Estimates, from a fitted model

Columns: ML-estimated average atomic volume [Å^3]; ML-estimated incompressibility [GPa]; ML-estimated total thermal conductivity [W/(m K)]; ML-estimated shear modulus μ [gigapascals]
Ba$_{4}$KGa$_{3}$O$_{9}$, 17.03 79 1.64 36
Y$_{3}$B$_{2}$Pd$_{5}$, 16.31 130 19.4 46
molybdenum oxytrichloride, 22.8 14.5 1.29 9
Pr2B5H7N4O14 [Cc], 10.29 44.1 1.59 22
K$_{2}$BaFeN$_{6}$O$_{12}$, 13.57 35.6 1.54 15
Eu2C2N3, 16.66 52 4.05 25
La4Cl5O4, 20.0 71 3.22 35
Tb$_{3}$P$_{2}$, 24.2 83 9.4 41
RbCrAgO$_{4}$, 17.35 29.3 0.94 11
Cs$_{2}$GdZnAg$_{5}$Te$_{6}$, 30.8 28.0 0.322 12
Zn$_{2}$GaBiS$_{5}$, 21.9 48.7 1.14 24
MnPrFe11, 13.68 118 11.6 62
TaPCCl$_{4}$O, 25.5 11.4 1.76 7.1
Cd$_{6}$Sb$_{5}$ [R$\bar{3}$c], 28.9 45.2 1.27 18
Zn$_{11}$Sb$_{6}$Se$_{26}$, 25.9 30.8 1.28 16
Er2Ru2Pb, 20.8 108 13.5 40
LiSmPdO$_{3}$ [C2/m], 12.54 111 3.26 57
Ba$_{3}$NaTaS$_{6}$ [R$\bar{3}$c], 26.4 40.7 0.69 22
RbLaMgWO$_{6}$, 13.16 117 2.24 65
Ca$_{2}$O$_{5}$Os$_{3}$ [C2], 12.20 161 5.3 67
HoCo3B, 12.27 170 16.4 80
Co$_{2}$As$_{3}$H$_{14}$C$_{4}$N$_{2}$O$_{12}$, 10.04 26.6 1.57 13
Cu$_{5}$H$_{4}$C$_{5}$Br$_{13}$As, 22.2 13.2 0.89 6.1
As6H6C3Br7Cl9O, 22.8 9.1 0.76 4.1